Estimates, from a fitted model

ML-estimated resistivity [microhm-centimetres]
LaInAg, 87
DyMn<sub>2</sub>Ge<sub>2</sub>, 124
CoPt<sub>2</sub>, 13.1